Estimated by a model fitted to DFT

- monoclinic HfO2 in P21/c, nearest-neighbor pair of W replacing a Hf atom and Be at a Hf site: ML-HSE06 binding energy (positive if they attract) (Be_Hf(-2) + W_Hf(-1) → Be_Hf–W_Hf(-3)) -0.21 eV
- β-Ga2O3, nearest-neighbour pair of W occupying one Ga site and the Ca-on-Ga substitution: ML-predicted HSE06 (remark: shallow levels aren't counted) +1/0 level, VBM-referenced 2.79 eV
- cubic diamond (C), S_C-K_i pair: estimated HSE06 (remark: shallow levels aren't counted) ε(+3/+2) referenced to the valence band edge 1 eV
- bulk hexagonal BN, nearest-neighbour configuration of Y at a site normally held by B and the La_B substitutional defect: surrogate HSE06 complex binding energy with E_F at mid-gap 0.75 eV
- w-AlN, complex of one C atom in an interstitial position and a single B atom replacing Al at nearest-neighbour separation: ML-HSE06 (remark: shallow levels aren't counted) transition level for -1/-2 relative to the VBM 4.08 eV
- zinc-blende ZnTe, Ta_Zn-V_Zn pair carrying total charge -1: ML-predicted r2SCAN migration barrier 1.49 eV
- cubic BAs in F-43m, one W atom in place of a host B atom and a single S atom replacing As side by side: ML-predicted HSE06 binding energy associated with S_As(+1) + W_B(0) + e⁻ → S_As–W_B(0) 1.44 eV
- alpha-quartz SiO2 in P3221, O vacancy adjacent to a single Cu interstitial: ML-HSE06 (remark: shallow levels aren't counted) transition level for 0/-1 relative to the VBM 6.13 eV
- fcc Ag, Na_Ag–V_Ag pair: estimated r2SCAN long-range migration barrier 0.84 eV
- zinc-blende GaAs, silicon atom occupying a gallium site paired with a Li_i interstitial: surrogate HSE06 (remark: shallow levels aren't counted) position of the +2/0 level above the VBM 1.22 eV
- monoclinic ZrO2 in P21/c, Ca on Zr's site next to interstitial vanadium (V, which isn't a vacancy): ML-estimated HSE06 hybrid DFT (remark: shallow levels aren't counted) ε(+1/0) − E<sub>v</sub> 2.77 eV
- α-Al2O3, Fe_Al-P_O pair: ML-predicted HSE06 energy lowering upon pairing, Fe_Al(0) + P_O(+2) → Fe_Al–P_O(+2) 1.51 eV